Rough figures, taken from calculations and perturbed at random.

With approximate HSE06+SOC, the electron barrier from Ge into Hg0.125Zn0.875S0.0625Se0.9375 for the junction between Ge and Hg0.125Zn0.875S0.0625Se0.9375 (substrate: GaAs(110)) (remark: this method failed a lab check: barrier for electrons) is 0.11 eV.
For the 3D migration barrier for migration of the Ru interstitial in GaAs (2+ charge state) (remark: At the highest saddle the closed shell isn't the lowest electronic state; If the spin changes on the way, to 2 unpaired electrons, the barrier in r2SCAN in the smaller cell could be as low as 1.29 eV; If the spin changes on the way, to 4 unpaired electrons, the barrier in r2SCAN in the smaller cell could be as low as 1.36 eV), the approximate DFT (r2SCAN) value is 1.92 eV.
We consider migration of the N interstitial in ZnTe (1- charge state) (remark: The final single points moved r2SCAN's barrier by +0.13 eV, so it depends on the k-points, or on which electronic state a run finds), for which the approximate DFT (r2SCAN) 3D migration barrier is about 0.38 eV.
Approximate hybrid DFT (HSE06) predicts the metastable (−2/−1) level relative to the valence band maximum for Al on La's site next to Ge on La's site in hexagonal La2O3 (P-3m1) to be 5.3 eV.
Using approximate hybrid DFT (HSE06), we find that the pairing energy (neutral pair from neutral constituents, > 0 is attractive) for substitutional N next to interstitial O in Si is 1.29 eV.
The approximate r²SCAN (VASP, on a learned potential's structure, cutoff ev: 450, mesh ang: 32, semicore: True) data give the segregation energy normalized by the number of defects for a (10-11) grain boundary in Ru with C in hole 1, in a 2-fold cell as about -0.8 eV.
What does approximate r²SCAN+rVV10 with HSE06 band edges give for the hole barrier from CdS into HfO2 of P63mc CdS(10-10) on P21/c HfO2(11-1)? 1.6 eV.
For ReSi on Si(100), with Zr segregation (remark: this method failed its lab check), the ΦBp at the approximate r²SCAN with HSE06 band edges level of theory is 0.5 eV.
Our approximate DFT (r2SCAN) estimate of the energy barrier for migration along [0 0 1] for migration of the Fe interstitial in zircon-type HfSiO4 (neutral charge state, unpaired electrons: 2) is 0.75 eV.
If approximate r²SCAN+rVV10 with HSE06 band edges is used for BaAgP(10-10) covered by PbTe(100), the resulting electron barrier from BaAgP into PbTe is about -1.6 eV.
Modelling Ar migration by the interstitial mechanism in ZnO (P63mc, wurtzite, charge 0) with approximate DFT (r2SCAN), one finds that the upper bound for the barrier height of long-range 3-D migration is about 0.74 eV.
As for WTeS on WS2, the electron barrier from WS2 into WTeS with approximate r²SCAN+rVV10 with HSE06 band edges comes out at -0.8 eV.
For a system consisting of a substitutional Ga impurity at the Al site next to an O monovacancy in corundum (Al2O3), the approximate DFT (r2SCAN) relative energy of the most stable configuration found at 4.33 Å separation (q = +2, closest pair set to zero) is 0.30 eV.
The approximate r²SCAN+rVV10 with HSE06 band edges functional places the hole barrier from MgMoN2 into CdSnP2 for CdSnP2(100) covered by MgMoN2(10-12) at 0.61 eV.
As for B on Al's site next to interstitial H in wurtzite AlN (P63mc), the (−1/+1) level relative to the valence band maximum with approximate PBE0 comes out at 4.4 eV.
The approximate DFT (r2SCAN) number for the maximum saddle-point energy of jumps in which the solute moves of vacancy-assisted diffusion of substitutional vanadium on Co sites in hcp Co is about 0.75 eV.
The approximate HSE06+SOC data give the segregation energy relative to the bulk for the gallium impurity replacing silicon at film site 1, surrounded by 4 Si atoms, in sample 4 of an amorphous Ti0.33Si0.67 contact to silicon as -1.18 eV.
Note on Ge_Al, Ge_Ga or Ge_In at the In0.5Al0.5P/In0.5Ga0.5P(001) interface (1.55×10¹⁴ cm⁻²): partition energy E_part (in In0.5Al0.5P − in In0.5Ga0.5P) with approximate DFT (r2SCAN) is 0.01 eV.
